Learned estimates of DFT results for materials that may not exist (not simulated directly):

With ML-r2SCAN, we obtain for CsSrSbO₃ in P-1 an electronic permittivity of 3.30. With ML-HSE06, we obtain for BiPO₄ in I4₁/amd an electronic permittivity of 3.81. Calculations on Tm₂NiTeO₆ in C2/c with ML-HSE06 yield an electronic permittivity of 4.41. Calculations on TaZnO₃ in R3 with ML-HSE06 yield an electronic permittivity of 5.11. With ML-r²SCAN and r²SCAN+rVV10, we obtain for RbPrSe₂ in R-3m an electronic permittivity of 5.07. Calculations on CuNb₂O₂F₈ in P-1 with ML-HSE06 yield an electronic permittivity of 2.60. Calculations on Zn2TiO4 in Cmme with ML-HSE06 yield an electronic permittivity of 4.40. Calculations on Ca₃HgSe₄ in P-43m with ML-HSE06 yield an electronic permittivity of 4.43.